Approximate values: calculated results with some random noise added.

The approximate r2SCAN+rVV10 with HSE06 band edges data give the hole barrier from the lower sheet into the upper for MgPSe3 on MoSi2N4 (remark: this method failed a lab check: barrier for holes) as about 0.75 eV.
The segregation energy from the bulk that approximate r2SCAN (VASP, unrelaxed, k points: 4) assigns to B for Si in plane 3 (site 2, with 2 Ge and 2 Si as neighbours) at a contact of amorphous Ti0.62(Si,Ge)0.38 on Si0.5Ge0.5, sample 1 is about -0.2 eV.
System: Be on Ga's site next to P on N's site in wurtzite GaN (P63mc) (remark: Be_Ga–P_N can rearrange into a lower defect); functional: approximate r2SCAN; lowest energy found relative to the nearest pair (charge -1, 3.74 Å apart): 0.2 eV.
Q: What is the approximate HSE06 binding energy (positive if they attract) (between neutral defects) for an As–H defect pair (As_Ga–H_i) in zinc blende GaAs (F-43m, cubic)? A: about 2.04 eV.
Property: hole barrier from the lower sheet into the upper; system: the lanthanum oxybromide/MoxW1−xTe2 (x = 0.75) vdW heterojunction (remark: this method failed a lab check: barrier for holes); approximate r2SCAN+rVV10 with HSE06 band edges value: about 3.34 eV.
For a cadmium metaarsenate (10-11)/yttrium oxyfluoride (0001) heterostructure, the conduction offset (film less substrate) at the approximate r2SCAN+rVV10 with HSE06 band edges level of theory is -3.6 eV.
Within approximate r2SCAN+rVV10 with HSE06 band edges, the electron barrier from the lower sheet into the upper for the hafnium trisulfide/bismuth oxyiodide vdW heterojunction comes to about 0.39 eV.
The value we adopt for the approximate r2SCAN migration barrier (in all three dimensions) of the Fe–vacancy pair moving on the In sublattice in In2O3 (Ia-3, cubic, bixbyite, q = -3, unpaired electrons: 5) is about 2.08 eV.
In the case of crystalline W3Au/alumina (remark: a learned potential made the glass), the unrelaxed work of separation from approximate r2SCAN is 2.4 J/m².
With the approximate r2SCAN+rVV10 with HSE06 band edges functional, the valence offset (film less substrate) for a scandium phosphate (110)/4H silicon carbide (11-20) heterostructure works out to about -3.96 eV.
For P in place of Ge or Si at the interface of Ge on Si(111) (1.95×10¹⁴ per cm²), the energy relative to the main interface site (in place of Si, in the third atomic layer of Si) at the approximate HSE06 level of theory is 0.04 eV.
Density functional theory with approximate HSE06 puts the migration barrier (in all three dimensions) for the Se–vacancy pair moving on the P sublattice in InP (F-43m, cubic, zinc-blende, q = +2) (remark: The guest and the vacancy have formal charges of one sign, so they may repel, and be kept together only by the definition) at 2.29 eV.
If approximate dielectric-dependent hybrid + spin-orbit coupling is used for sodium niobate/strontium titanate, coherently strained to (001)-oriented SrTiO3, the resulting hole barrier from the first layer into the second is -0.30 eV.
In the case of a Si–vacancy defect pair (SiGa–VN) in α-GaN, the metastable transition level above valence band (+3/+2) from approximate HSE06 is about -0.15 eV.
We report the approximate r2SCAN solute-vacancy binding energy (positive if they attract) for Cr migration by the vacancy mechanism in Al (Fm-3m, fcc, on Al's site, paired with a vacancy of Al) (remark: The lowest form has the vacancy as far from the guest as the definition allows, so they may repel, and be kept together only by the definition) as about 0.0 eV.
Question: For a F–vacancy defect pair (FO–VLa) in rhombohedral AlLaO3 (R-3c, rhombohedral), what is the transition level above valence band (+1/0) in approximate HSE06? Answer: -0.3 eV.
